Task: estimate the ML-r2SCAN+rVV10 result for P2BrO3F17 (Fdd2, no. 43).
Answer: bulk modulus 13.2 GPa

Q: What does ML-RPBE give for BiTa3S6(11-20) (P63/mcm, no. 193)?
A: The H adsorption energy (RPBE) is -0.44 eV.